{"formula": "Cs3AsTe3", "sg": "P213", "xc": "ML-r²SCAN+rVV10 shifted to the HSE06 gap", "estimated onset above band gap [eV]": 0.040}
{"formula": "Mg2Ti(CN2)N2", "sg": "P2/c", "xc": "ML-r²SCAN+rVV10 shifted to the HSE06 gap", "estimated onset above band gap [eV]": 0.621}
{"formula": "Cd2TlNa2F7", "sg": "I4/mmm", "xc": "ML-r²SCAN shifted to the HSE06 gap", "estimated onset above band gap [eV]": 0.555}
{"formula": "CrNb3I7", "sg": "P63mc", "xc": "ML-r²SCAN+rVV10 shifted to the HSE06 gap", "estimated onset above band gap [eV]": 0.048}
{"formula": "AgAl2O(AsO3)2", "sg": "C2", "xc": "ML-r²SCAN shifted to the HSE06 gap", "estimated onset above band gap [eV]": 0.070}
{"formula": "Ac5KS8", "sg": "I-4", "xc": "ML-r²SCAN shifted to the HSE06 gap", "estimated onset above band gap [eV]": 0.271}
{"formula": "MnSbF6", "sg": "R-3", "xc": "ML-r²SCAN+U shifted to the HSE06 gap", "estimated onset above band gap [eV]": 0.228}
{"formula": "Hg2Mg2RbS5O2", "sg": "C2", "xc": "ML-r²SCAN+rVV10 shifted to the HSE06 gap", "estimated onset above band gap [eV]": 0.324}
{"formula": "FrLiNdSbO5", "sg": "P4/nmm", "xc": "ML-r²SCAN shifted to the HSE06 gap", "remark": "4f levels left out", "estimated onset above band gap [eV]": 0.684}
{"formula": "PbFeO5P", "sg": "C2/c", "xc": "ML-r²SCAN+U shifted to the HSE06 gap", "estimated onset above band gap [eV]": 0.109}
{"formula": "ZrSrTeO6", "sg": "P-31c", "xc": "ML-r²SCAN shifted to the HSE06 gap", "estimated onset above band gap [eV]": 0.475}
{"formula": "ZrHfK4B4O12", "sg": "C2", "xc": "ML-r²SCAN shifted to the HSE06 gap", "estimated onset above band gap [eV]": 0.654}
{"formula": "Al4Mn2Ge5O18", "sg": "Cccm", "xc": "ML-r²SCAN+U shifted to the HSE06 gap", "estimated onset above band gap [eV]": 1.344}
{"formula": "AcIHF", "sg": "R3m", "xc": "ML-r²SCAN+rVV10 shifted to the HSE06 gap", "estimated onset above band gap [eV]": 0.170}
{"formula": "TiSr3O5", "sg": "P21", "xc": "ML-r²SCAN shifted to the HSE06 gap", "estimated onset above band gap [eV]": 0.170}
{"formula": "SnPd(BO3)2", "sg": "R-3", "xc": "ML-r²SCAN shifted to the HSE06 gap", "estimated onset above band gap [eV]": 0.086}
{"formula": "C8H24Ge4CoN2S10", "sg": "I-4", "xc": "ML-r²SCAN+rVV10 shifted to the HSE06 gap", "estimated onset above band gap [eV]": 0.153}
{"formula": "ZnFr2H4", "sg": "Pnma", "xc": "ML-r²SCAN shifted to the HSE06 gap", "estimated onset above band gap [eV]": 0.129}
{"formula": "BiZn4Se2Cl5", "sg": "P21", "xc": "ML-r²SCAN shifted to the HSE06 gap + SOC", "estimated onset above band gap [eV]": 0.111}
{"formula": "Ag3SiP7", "sg": "P21/m", "xc": "ML-r²SCAN shifted to the HSE06 gap", "estimated onset above band gap [eV]": 0.515}
{"formula": "ZrCaTeO6", "sg": "P-31c", "xc": "ML-r²SCAN shifted to the HSE06 gap", "estimated onset above band gap [eV]": 0.375}
{"formula": "Ge2CS6", "sg": "Ibam", "xc": "ML-r²SCAN shifted to the HSE06 gap", "estimated onset above band gap [eV]": 0.314}
{"formula": "Na2TlInTe4", "sg": "I-42m", "xc": "ML-r²SCAN+rVV10 shifted to the HSE06 gap", "estimated onset above band gap [eV]": 0.516}
{"formula": "TlCo(PO4)2", "sg": "C2/m", "xc": "ML-r²SCAN+U shifted to the HSE06 gap", "estimated onset above band gap [eV]": 0.197}
{"formula": "Tl2MgVF6", "sg": "Fm-3m", "xc": "ML-r²SCAN+U shifted to the HSE06 gap", "estimated onset above band gap [eV]": 1.410}
{"formula": "SnTiSc2O7", "sg": "Imma", "xc": "ML-r²SCAN shifted to the HSE06 gap", "estimated onset above band gap [eV]": 0.367}
{"formula": "ThPbTlTe3", "sg": "Cmcm", "xc": "ML-r²SCAN+rVV10 shifted to the HSE06 gap", "estimated onset above band gap [eV]": 0.355}
{"formula": "ThLuRa2O6", "sg": "Fm-3m", "xc": "ML-r²SCAN shifted to the HSE06 gap", "estimated onset above band gap [eV]": 0.254}
{"formula": "GaAlRb2Si4O12", "sg": "C2/c", "xc": "ML-r²SCAN shifted to the HSE06 gap", "estimated onset above band gap [eV]": 0.665}
{"formula": "Hf2N2S", "sg": "P63/mmc", "xc": "ML-r²SCAN shifted to the HSE06 gap", "estimated onset above band gap [eV]": 1.636}
{"formula": "Zn2AgLuTe4", "sg": "C2/m", "xc": "ML-r²SCAN shifted to the HSE06 gap + SOC", "estimated onset above band gap [eV]": 0.507}
{"formula": "Sn7BaN10", "sg": "Pc", "xc": "ML-r²SCAN shifted to the HSE06 gap", "estimated onset above band gap [eV]": 0.192}